Machine-learning estimates, not calculations

ML-predicted r2SCAN+rVV10 gives monoclinic Nb2Se3(10-1) on C15 ScNi2(111) a work of separation W_sep of 1.8 J m⁻².
ML-predicted r2SCAN+rVV10 gives perovskite Ti3AlC(111) on monoclinic Ni3Sn4(001) a work of separation W_sep of 3.2 J m⁻².
ML-predicted r2SCAN+rVV10 predicts that P4/mmm NbIr(110) on Pm-3m ErMg(110) has a work of separation W_sep of 3.5 J m⁻².
ML-predicted r2SCAN+rVV10 gives CsCl-type NdZn(100) on cubic SrMg(111) a work of separation W_sep of 1.8 J m⁻².
ML-predicted r2SCAN+rVV10 gives hexagonal Hf(10-11) on hexagonal Ti(0001) a work of separation W_sep of 3.9 J m⁻².
ML-predicted r2SCAN+rVV10 gives hexagonal TaB2(0001) on zinc-blende ZnTe(110) (remark: this method failed a lab check: work of separation) a work of separation W_sep of 2.1 J m⁻².
ML-predicted r2SCAN+rVV10 gives Fm-3m CaTe(100) on Fm-3m Cs2TeCl6(100) a work of separation W_sep of 0.2 J m⁻².
ML-predicted r2SCAN+rVV10 predicts that P-3m1 Ta2C(10-10) on Pnma Sr2Si(100) (remark: this method failed a lab check: work of separation) has a work of separation W_sep of 2.2 J m⁻².
ML-predicted r2SCAN+rVV10 predicts that fcc Al(111) on cubic Mg2Sn(110) (remark: this method failed a lab check: work of separation) has a work of separation W_sep of 1.1 J m⁻².
ML-predicted r2SCAN+rVV10 gives orthorhombic PdGe(101) on cubic TiN(100) a work of separation W_sep of 1.3 J m⁻².
ML-predicted r2SCAN+rVV10 predicts that tetragonal MoO2(101) on tetragonal Bi2O2Se(112) (remark: this method failed a lab check: work of separation) has a work of separation W_sep of 0.8 J m⁻².
ML-predicted r2SCAN+rVV10 predicts that Cmcm TiSi2(021) on F-43m ZrCoBi(110) (remark: this method failed a lab check: work of separation) has a work of separation W_sep of 2.3 J m⁻².
ML-predicted r2SCAN+rVV10 predicts that trigonal ZrS2(0001) on orthorhombic Rb2ZnCl4(001) has a work of separation W_sep of 0.2 J m⁻².
ML-predicted r2SCAN+rVV10 predicts that cubic TaIr3(111) on hexagonal Ta2GaC(0001) has a work of separation W_sep of 6 J m⁻².
ML-predicted r2SCAN+rVV10 gives cubic TiW(110) [bcc (110)] on fluorite-type PtIn2(110) a work of separation W_sep of 3.6 J m⁻².
ML-predicted r2SCAN+rVV10 predicts that monoclinic TaSb2(001) on monoclinic Pt6Si5(001) has a work of separation W_sep of 3.1 J m⁻².
ML-predicted r2SCAN+rVV10 predicts that trigonal Ta2C(01-11) on antifluorite Rh2P(110) has a work of separation W_sep of 3.9 J m⁻².
ML-predicted r2SCAN+rVV10 predicts that hexagonal Mg(0001) on orthorhombic Cu2GeTe3(121) has a work of separation W_sep of 1 J m⁻².
ML-predicted r2SCAN+rVV10 predicts that L12 NbIr3(110) on orthorhombic Sr3Sn2O7(100) (remark: this method failed a lab check: work of separation) has a work of separation W_sep of 1.4 J m⁻².
ML-predicted r2SCAN+rVV10 predicts that Na(110) on MoO2(100) (tugarinovite structure) (remark: this method has passed no lab check, and failed one on pairs that react) has a work of separation W_sep of 1.4 J m⁻².
ML-predicted r2SCAN+rVV10 gives Fm-3m Co2MnSi(110) on Fm-3m HfN(100) a work of separation W_sep of 2.8 J m⁻².
ML-predicted r2SCAN+rVV10 predicts that tetragonal Zr2Si(001) on hexagonal LiO(10-12) (remark: this method failed a lab check: work of separation) has a work of separation W_sep of 8.3 J m⁻².
ML-predicted r2SCAN+rVV10 predicts that fcc Pt(111) on cubic Cs2PtCl6(111) (remark: this method failed a lab check: work of separation) has a work of separation W_sep of 0.6 J m⁻².
ML-predicted r2SCAN+rVV10 predicts that Fm-3m GeTe(111) on Pnma AlO2H(100) has a work of separation W_sep of 0.3 J m⁻².
ML-predicted r2SCAN+rVV10 predicts that tetragonal Zr2Si(101) on β-BaCu4S3(010) (remark: this method failed a lab check: work of separation) has a work of separation W_sep of 1.8 J m⁻².
ML-predicted r2SCAN+rVV10 predicts that δ-NbN(100) on tetragonal CdGeAs2(101) (remark: this method failed a lab check: work of separation) has a work of separation W_sep of 0.7 J m⁻².
ML-predicted r2SCAN+rVV10 predicts that rutile RuO2(100) on trigonal BaMg2As2(0001) (remark: this method failed a lab check: work of separation) has a work of separation W_sep of 1.3 J m⁻².
ML-predicted r2SCAN+rVV10 gives Pnnm CrB4(101) on Pm-3m NbRh3(100) a work of separation W_sep of 5 J m⁻².
ML-predicted r2SCAN+rVV10 predicts that monoclinic TaTe2(20-1) on hexagonal TaB2(0001) has a work of separation W_sep of 1.6 J m⁻².
ML-predicted r2SCAN+rVV10 predicts that cubic CoSi2(110) on cubic LaZn(111) has a work of separation W_sep of 2.7 J m⁻².
ML-predicted r2SCAN+rVV10 predicts that tetragonal FePt(100) on tetragonal Hf3Te2(001) has a work of separation W_sep of 1.4 J m⁻².
ML-predicted r2SCAN+rVV10 predicts that tetragonal TiAl3(101) on hexagonal PbI2(0001) [4H polytype] (remark: this method failed a lab check: work of separation) has a work of separation W_sep of 0.9 J m⁻².